compound, symmetry, functional, conduction-band Fröhlich electron–phonon coupling constant
BaTiO2(O2), Pna2_1, ML-r²SCAN, 6.6
NdPS4, I41/acd, ML-r2SCAN+rVV10 and r2SCAN, 2.45
Ba2Sr(PO4)2, R-3m, ML-r²SCAN, 5.6
Li2W5S12, P2, ML-r2SCAN+rVV10 and r2SCAN, 0.193